Surrogate-model predictions

HfO2 (P21/c), Fe migration by the interstitial mechanism, monoclinic, charge 0 | ML-r²SCAN | migration barrier: 2.31 eV